Machine-learning estimates, not calculations

When Cu on Y's site next to S on O's site in cubic Y2O3 (space group Ia-3) is calculated with estimated HSE06, the pair binding energy for neutral defects (energy released on pairing) is 2.89 eV.
When Sb on Si's site next to interstitial Mn in 4H-SiC (space group P63mc) is calculated with ML-HSE06, the pair binding energy for Fermi energy at the valence band edge (energy released on pairing) is -1.26 eV.
When C on Ga's site next to Zn on Ga's site in zinc-blende GaAs (space group F-43m) is calculated with estimated HSE06, the pair binding energy for neutral defects (energy released on pairing) is 1.69 eV.
We ran ML-predicted HSE06 on a defect pair of a vacancy and a Mn interstitial in diamond-cubic Ge and found that its pair binding energy for neutral defects (energy released on pairing) is 2.86 eV.
When a defect pair of a substitutional Cd impurity at the Si site and a H interstitial in α-quartz SiO2 is calculated with surrogate HSE06, the pair binding energy for Cd_Si^{-2} + H_i^{-1} ⇌ (Cd_Si–H_i)^{-3} (energy released on pairing) is -1.14 eV.
When N on O's site next to interstitial Li in wurtzite BeO (space group P63mc) is calculated with estimated HSE06, the pair binding energy for N_O^{+1} + Li_i^{+1} ⇌ (N_O–Li_i)^{+2} (energy released on pairing) is -0.75 eV.
When Fe on Zn's site next to S on Zn's site in zinc-blende ZnS (space group F-43m) is calculated with surrogate HSE06, the pair binding energy for Fe_Zn^{0} + S_Zn^{-2} ⇌ (Fe_Zn–S_Zn)^{-2} (energy released on pairing) is 0.38 eV.
When a defect pair of a substitutional As impurity at the O site and a substitutional Ti impurity at the Al site in α-Al2O3 (space group R-3c) is calculated with estimated HSE06, the pair binding energy for As_O^{+5} + Ti_Al^{+1} ⇌ (As_O–Ti_Al)^{+6} (energy released on pairing) is -1.6 eV.
We ran ML-HSE06 on a defect pair of a substitutional B impurity at the Hf site and a substitutional La impurity at the Hf site in ferroelectric orthorhombic HfO2 and found that its pair binding energy for neutral defects (energy released on pairing) is 1.65 eV.
We ran estimated HSE06 on a defect pair of a substitutional Ga impurity at the Sn site and a Co interstitial in rutile SnO2 (space group P4_2/mnm) and found that its pair binding energy for neutral defects (energy released on pairing) is 2.97 eV.
We ran ML-estimated HSE06 on As on N's site next to interstitial H in wurtzite AlN (space group P63mc) and found that its pair binding energy for As_N^{+2} + H_i^{+1} ⇌ (As_N–H_i)^{+3} (energy released on pairing) is -0.54 eV.
We ran surrogate HSE06 on a defect pair of a substitutional Mo impurity at the Zr site and a substitutional Sc impurity at the Zr site in monoclinic ZrO2 and found that its pair binding energy for Mo_Zr^{+2} + Sc_Zr^{-1} ⇌ (Mo_Zr–Sc_Zr)^{+1} (energy released on pairing) is 0.53 eV.